Output of a DFT surrogate (not calculations)

When K2 O3 Sn2 (space group No. 12) is calculated with ML-r²SCAN, the mean electron effective mass is 0.6 m_e.
When non-crystalline Te0.62Ge0.23Se0.15 is calculated with ML-r²SCAN with HSE06's shift (remark: a learned potential made the glass; this method failed a lab check), the predicted Tauc gap is 0.7 eV.
When Dy1 Re5 Rh8 Sn1 (space group No. 8) is calculated with ML-r²SCAN, the bulk modulus is 262 GPa.
When gallium (010)/dinickel silicide (100) is calculated with ML-r²SCAN+rVV10 (remark: this method failed a lab check), the work of separation is 2.7 J/m².
When Hf5Ga3O (space group P63/mcm) is calculated with ML-r²SCAN, the phonon-limited resistivity at 300 K is 106 μΩ cm.
We ran ML-r²SCAN+rVV10 on Br1 Cd3 Cl6 Cs2 F2 K1 (space group No. 13) and found that its predicted band gap is 3.6 eV.
When 1L platinum diselenide contacted by niobium disulfide is calculated with ML-r²SCAN+rVV10, the unrelaxed work of separation is 0.3 J/m².
When Ca3Ga4Al4 (space group Immm) is calculated with ML-r²SCAN, the bulk modulus is 59 GPa.
When the (001) surface of Y6Pd2Al (space group Immm) is calculated with ML-r²SCAN, the surface energy is 1.2 J/m2.
We ran ML-r²SCAN with HSE06's shift on non-crystalline Te0.82Sb0.11Ge0.07 (remark: a learned potential made the glass; this method failed a lab check) and found that its predicted Tauc gap is 0.5 eV.
We ran ML-r²SCAN+rVV10 on Ge1 In2 Se6 Sr1 (space group No. 1) (remark: without LO-TO splitting) and found that its highest zone-center phonon frequency is 284 cm-1.
We ran ML-r²SCAN on La2 O3(011) (space group No. 58) and found that its surface energy is 0.8 J/m2.
When Al4 Ca2 Ta2 V1 (space group No. 139) is calculated with ML-r²SCAN, the bulk modulus is 73 GPa.
When LaLu2O3N (space group P-1) is calculated with ML-HSE06, the predicted band gap is 3.0 eV.
We ran ML-HSE06 on Hf1 Sb2 Zn1(101) (space group No. 122) (from the bulk band edges) and found that its ionization energy is 4.8 eV.
When Al1 Rh2 Si3 (space group No. 224) is calculated with ML-r²SCAN, the shear modulus is 36 GPa.
We ran ML-RPBE on As2 Mg1 Mn2(100) (space group No. 129) and found that its adsorption energy of O by RPBE is -0.6 eV.
We ran an ML model of the study of a defect (r²SCAN, against HSE06's band edges) on Fe(i) in O8 Sr1 Zn7 (space group No. 8) (remark: further charges may be stable) and found that its defect's formation energy in mid-gap, under the growth that favours it is 0.4 eV.
We ran ML-r²SCAN on Ce3 N8 Pa1 Sr4 (space group No. 194) and found that its bulk modulus is 116 GPa.
We ran ML-r²SCAN with HSE06 band edges on interstitial O in AgIrO2 (space group R-3m) (in the growth that favours it most) (remark: further charges may be stable) and found that its formation energy with Fermi level in mid gap is 1.6 eV.
When Ba2 Sn1 Te3 (space group No. 62) is calculated with ML-r²SCAN+rVV10, the shear modulus is 15 GPa.
We ran ML-r²SCAN on Al5 Ba1 In1 Ni6 (space group No. 63) and found that its shear modulus is 46 GPa.
We ran ML-r²SCAN+rVV10 on ordered Mg0.8Cd0.2S(001) (space group No. 87) and found that its surface energy is 0.6 J/m2.
We ran ML-r²SCAN on Ac5 Ir2 O12 (space group No. 12) and found that its shear modulus is 52 GPa.
We ran ML-r²SCAN on K2Mg2TeO6 (space group C2/m) and found that its hole mass is 5 m_e.
When Ag1 Cr1 Cu4 Se9 (space group No. 148) is calculated with ML-r²SCAN, the predicted band gap is 0.0 eV.
When As(i) in As2 Ba1 Cd2 (space group No. 164) is calculated with ML-HSE06 (remark: further charges may be stable), the transition level above valence band (+1/0) is 0.5 eV.
We ran ML-r²SCAN on Ti2W2N3 (space group P-3m1) and found that its plasma energy in r2SCAN is 5.3 eV.
We ran ML-r²SCAN+rVV10 on nickel (001)/indium tantalate (010) (remark: this method failed a lab check) and found that its work of separation is 1.8 J/m².
We ran ML-r²SCAN on K1 Pb2 Rb3 Zn2 (space group No. 6) and found that its hole mass is 1.3 m_e.
When 1L bismuth oxybromide contacted by gold (110) is calculated with ML-r²SCAN+rVV10 with HSE06 band edges (remark: this method failed a lab check), the electron barrier is -0.3 eV.
When Li vacancy in Li2B2SeTe3 (space group C2) is calculated with ML-r²SCAN with HSE06 band edges (remark: further charges may be stable), the transition level above valence band (0/-1) is 0.2 eV.